## C5H5CoN2S2 (space group P2_1/c)
ML-r²SCAN+rVV10 shifted to the HSE06 gap results
predicted absorption onset relative to the band gap: 0.08 eV

## TePH24C20Br5 (space group C2)
ML-r²SCAN+rVV10 shifted to the HSE06 gap results
predicted absorption onset relative to the band gap: 0.07 eV

## Hg2OF2 (space group C2/m)
ML-r²SCAN shifted to the HSE06 gap results
predicted absorption onset relative to the band gap: 0.86 eV

## Na3LiMn4O16 (space group P-3)
ML-r²SCAN+rVV10 shifted to the HSE06 gap results
predicted absorption onset relative to the band gap: 0.08 eV

## Sn7Au4I29Cl3 (space group C2/m)
ML-r²SCAN+rVV10 shifted to the HSE06 gap results
predicted absorption onset relative to the band gap: 0.16 eV

## thallium(III) chloride (TlCl3) (space group P6_3/m)
ML-r²SCAN+rVV10 shifted to the HSE06 gap results
predicted absorption onset relative to the band gap: 0.20 eV

## Ca3YRhO6 (space group R-3c)
ML-r²SCAN shifted to the HSE06 gap results
predicted absorption onset relative to the band gap: 0.11 eV

## Ni3(PO4)2 (space group P21/c)
ML-r²SCAN+U shifted to the HSE06 gap results
predicted absorption onset relative to the band gap: 0.14 eV

## C28H24Hf2O4S2 (space group P-1)
ML-r²SCAN+rVV10 shifted to the HSE06 gap results
predicted absorption onset relative to the band gap: 0.06 eV

## AcCrAgSe2O9 (space group Pbam)
ML-r²SCAN+U shifted to the HSE06 gap results
predicted absorption onset relative to the band gap: 0.07 eV

## B4H4ClCuSe2S (space group P-1)
ML-r²SCAN+rVV10 shifted to the HSE06 gap results
predicted absorption onset relative to the band gap: 0.21 eV

## potassium hexabromostannate (K2SnBr6) (space group P2_1/c)
ML-r²SCAN shifted to the HSE06 gap results
predicted absorption onset relative to the band gap: 0.21 eV

## C19H12N2Se2 (space group C222_1)
ML-r²SCAN+rVV10 shifted to the HSE06 gap results
predicted absorption onset relative to the band gap: 0.05 eV

## C17H12Cl2N2O2Ti (space group P-1)
ML-r²SCAN+rVV10 shifted to the HSE06 gap results
predicted absorption onset relative to the band gap: 0.04 eV

## C13H10CdFReO5 (space group P-1)
ML-r²SCAN+rVV10 shifted to the HSE06 gap results
predicted absorption onset relative to the band gap: 0.04 eV

## FrBiIH3 (space group C2/m)
ML-r²SCAN shifted to the HSE06 gap results
predicted absorption onset relative to the band gap: 0.13 eV

## CsBa2Cr2F11 (space group I4/mmm)
ML-r²SCAN+U shifted to the HSE06 gap results
predicted absorption onset relative to the band gap: 0.95 eV

## CaTi(PO4)2 (space group P-3m1)
ML-r²SCAN shifted to the HSE06 gap results
predicted absorption onset relative to the band gap: 0.22 eV

## Na5GeP3 (space group P2_1/c)
ML-r²SCAN shifted to the HSE06 gap results
predicted absorption onset relative to the band gap: 0.15 eV

## Ba4NaCuIr2O12 (space group P-1)
ML-r²SCAN shifted to the HSE06 gap results
predicted absorption onset relative to the band gap: 0.06 eV

## Eu3TaTl2Cr4O22 (space group I212121)
ML-r²SCAN+U shifted to the HSE06 gap results
predicted absorption onset relative to the band gap: 0.03 eV

## defect chalcopyrite HgAl2S4
ML-r²SCAN shifted to the HSE06 gap results
predicted absorption onset relative to the band gap: 0.09 eV

## Ti3Bi3PO13 (space group P21/m)
ML-r²SCAN shifted to the HSE06 gap results
predicted absorption onset relative to the band gap: 0.31 eV

## CsTaMoO6 (space group Imma)
ML-r²SCAN shifted to the HSE06 gap results
predicted absorption onset relative to the band gap: 0.20 eV

## RbYHgSe3 (space group Cmcm)
ML-r²SCAN+rVV10 shifted to the HSE06 gap results
predicted absorption onset relative to the band gap: 0.09 eV

## C22H32MgN12O10 (space group P-1)
ML-r²SCAN+rVV10 shifted to the HSE06 gap results
predicted absorption onset relative to the band gap: 0.05 eV

## Ag2Bi2O2SeS (space group P4mm)
ML-r²SCAN shifted to the HSE06 gap+SOC results
predicted absorption onset relative to the band gap: 0.27 eV

## NaMg(CO3)F (space group P-62m)
ML-r²SCAN shifted to the HSE06 gap results
predicted absorption onset relative to the band gap: 1.25 eV

## spinel MgAl2Se4
ML-r²SCAN shifted to the HSE06 gap results
predicted absorption onset relative to the band gap: 0.46 eV

## Rb2CaSnPb2F12 (space group Imm2)
ML-r²SCAN shifted to the HSE06 gap results
predicted absorption onset relative to the band gap: 0.20 eV

## TaGe3Nb2(PO4)6 (space group P1)
ML-r²SCAN+U shifted to the HSE06 gap results
predicted absorption onset relative to the band gap: 0.07 eV

## AgIn5Se8 (space group C2)
ML-r²SCAN+rVV10 shifted to the HSE06 gap results
predicted absorption onset relative to the band gap: 0.17 eV